{"compound": "Hg7NiTe8", "space_group": "F-43m", "system": "Te migration by the interstitial mechanism, path: the easiest", "method": "ML-r2SCAN+rVV10 on a learned potential's paths", "migration barrier E_m [eV]": 0.3}